{"compound": "amorphous Si25Ga56Se19", "method": "ML-r²SCAN+D3", "remark": "a learned potential made the glass", "per-atom formation energy [eV/atom]": -0.3}
{"compound": "amorphous silicon yttrium scandium oxynitride (Si₀.₅₈Y₀.₂₈Sc₀.₁₄O₁.₅₃₄N₀.₁₇)", "method": "ML-r²SCAN", "remark": "a learned potential made the glass", "per-atom formation energy [eV/atom]": -3.1}
{"compound": "amorphous Se₀.₄₁Sb₀.₂₇As₀.₂₃Te₀.₀₉", "method": "ML-r²SCAN+D3", "remark": "a learned potential made the glass", "per-atom formation energy [eV/atom]": -0.1}
{"compound": "amorphous Ge23Se8S69", "method": "ML-r²SCAN+D3", "remark": "a learned potential made the glass", "per-atom formation energy [eV/atom]": -0.2}
{"compound": "amorphous Si₀.₈₉Ti₀.₀₇Al₀.₀₄Ox", "method": "ML-r²SCAN", "remark": "a learned potential made the glass", "per-atom formation energy [eV/atom]": -2.9}
{"compound": "amorphous Si10Se90", "method": "ML-r²SCAN+D3", "remark": "a learned potential made the glass", "per-atom formation energy [eV/atom]": -0.1}
{"compound": "amorphous aluminum germanium oxynitride (Al₀.₅₄Ge₀.₄₆O₀.₉₃₈N₀.₅₂₈)", "method": "ML-r²SCAN", "remark": "a learned potential made the glass", "per-atom formation energy [eV/atom]": -2.0}
{"compound": "amorphous Ge21As8Ga21Se29S21", "method": "ML-r²SCAN+D3", "remark": "a learned potential made the glass", "per-atom formation energy [eV/atom]": -0.4}
{"compound": "amorphous As15Ga28S46Te11", "method": "ML-r²SCAN+D3", "remark": "a learned potential made the glass", "per-atom formation energy [eV/atom]": -0.4}
{"compound": "amorphous Si₀.₅₈Mg₀.₃₅Ta₀.₀₇Ox", "method": "ML-r²SCAN", "remark": "a learned potential made the glass", "per-atom formation energy [eV/atom]": -2.9}
{"compound": "amorphous Te₀.₃₁Se₀.₂₈Ge₀.₂₃Ga₀.₁₈", "method": "ML-r²SCAN+D3", "remark": "a learned potential made the glass", "per-atom formation energy [eV/atom]": -0.2}
{"compound": "amorphous Ge37Mn17Sb6S40", "method": "ML-r²SCAN+D3", "remark": "a learned potential made the glass", "per-atom formation energy [eV/atom]": -0.3}
{"compound": "amorphous Si₀.₈₂Ga₀.₁Zr₀.₀₈Ox", "method": "ML-r²SCAN", "remark": "a learned potential made the glass", "per-atom formation energy [eV/atom]": -2.9}
{"compound": "amorphous Al₀.₆₂Sr₀.₃₁Te₀.₀₇Ox", "method": "ML-r²SCAN", "remark": "a learned potential made the glass", "per-atom formation energy [eV/atom]": -3.1}
{"compound": "amorphous Ta41Si34Y25 oxide", "method": "ML-r²SCAN", "remark": "a learned potential made the glass", "per-atom formation energy [eV/atom]": -3.2}
{"compound": "amorphous Mg₀.₃₉Si₀.₃₂Al₀.₂₉Ox", "method": "ML-r²SCAN", "remark": "a learned potential made the glass", "per-atom formation energy [eV/atom]": -3.0}
{"compound": "amorphous Ta₀.₅₁Al₀.₂₉Si₀.₁₃Ti₀.₀₇Ox", "method": "ML-r²SCAN", "remark": "a learned potential made the glass", "per-atom formation energy [eV/atom]": -3.0}
{"compound": "amorphous Ta₀.₄₈Si₀.₂₆Al₀.₂₆Ox", "method": "ML-r²SCAN", "remark": "a learned potential made the glass", "per-atom formation energy [eV/atom]": -3.0}
{"compound": "amorphous Se₀.₆₃Te₀.₂₁Sb₀.₁₁S₀.₀₅", "method": "ML-r²SCAN+D3", "remark": "a learned potential made the glass", "per-atom formation energy [eV/atom]": 0.0}
{"compound": "amorphous Te₀.₇₄Sb₀.₂₆", "method": "ML-r²SCAN+D3", "remark": "a learned potential made the glass", "per-atom formation energy [eV/atom]": 0.0}
{"compound": "amorphous Te₀.₅₇S₀.₂₇Si₀.₁₆", "method": "ML-r²SCAN+D3", "remark": "a learned potential made the glass", "per-atom formation energy [eV/atom]": -0.1}
{"compound": "amorphous tellurium-selenium (75 at.% Te and 25 at.% Se)", "method": "ML-r²SCAN+D3", "remark": "a learned potential made the glass", "per-atom formation energy [eV/atom]": 0.1}
{"compound": "amorphous Te₀.₆₃Ge₀.₂₃Se₀.₁₄", "method": "ML-r²SCAN+D3", "remark": "a learned potential made the glass", "per-atom formation energy [eV/atom]": 0.0}
{"compound": "amorphous Se54Al46 oxynitride with 17% N", "method": "ML-r²SCAN", "remark": "a learned potential made the glass", "per-atom formation energy [eV/atom]": -2.0}